Estimated by a model fitted to DFT

## Nb2Se3(10-1) on CeO2(111)
ML-predicted r2SCAN+rVV10 results
remark: this method failed a lab check: work of separation
ideal work of separation (W_sep): 0.64 J/m2

## PdSb2(111) on body-centered cubic W(100)
ML-predicted r2SCAN+rVV10 results
ideal work of separation (W_sep): 3.69 J/m2